Values estimated by a neural network for possibly hypothetical materials

## trigonal Al6O [#162]
ML-r²SCAN results
room-temperature resistivity: 9.5 μΩ·cm

## hexagonal Ti25Al3Zn2Ge15 [#193]
ML-r²SCAN results
shear modulus of elasticity: 92 GPa

## monoclinic AlP2 [#14], aluminum vacancy hopping, ion charge: 2, path: the easiest
ML-HSE06 on a learned potential's paths results
barrier height for migration: 1.46 eV

## monoclinic CdSr4O4·6H2O [#14]
ML-r2SCAN+U+rVV10 results
m_h: 9.6 m₀

## monoclinic PbGeS2 [#6]
ML-r²SCAN results
remark: without LO-TO splitting
highest phonon wavenumber at q = 0 (without LO–TO splitting): 289 cm⁻¹

## RhBi2–Si(100) interface, with interfacial Ti
ML-r2SCAN with HSE06 band edges results
remark: this method failed a lab check
electron Schottky barrier: 0.54 eV

## monoclinic AlI2 [#14]
ML-HSE results
estimated E_gap: 3.38 eV

## orthorhombic EuBaZnBi2 [#36], neutral vacancy on the zinc sublattice, Zn-rich
ML-r2SCAN+rVV10 results
defect formation enthalpy ΔH_f: 0.51 eV

## NaTaO3/KTaO3 on SrSnO3(001)
an ML model of a dielectric-dependent hybrid + spin-orbit coupling results
remark: this method failed a lab check
conduction band offset E_c(KTaO3) − E_c(NaTaO3): -0.30 eV

## monoclinic LaInO4 [#15]
ML-r²SCAN results
remark: without LO-TO splitting
highest phonon wavenumber at q = 0 (without LO–TO splitting): 795 cm⁻¹

## amorphous sodium tin indium oxide (Sn/(Na+Sn+In) = 0.37, In/(Na+Sn+In) = 0.23)
ML-r2SCAN+rVV10 results
remark: a learned potential made the glass
formation energy E_f: -1.82 eV atom⁻¹

## Pm-3m KMgH3(110) on F-43m BeTe(110)
ML-r2SCAN+rVV10 results
remark: this method failed a lab check
ideal work of separation: 1.17 J/m^2